According to ML-HSE06 with spin–orbit coupling, the junction between InxAl1−xP (x = 0.875) and GaAs, (001) orientation, at the in-plane lattice constant of GaAs0.9375P0.0625 (remark: this method failed a lab check) has a hole barrier from the first layer into the second layer of -0.39 eV. According to ML-r2SCAN, the rhombohedral ZnSiN2 (10-14) surface (R-3m) has a specific surface energy of 0.71 J m⁻².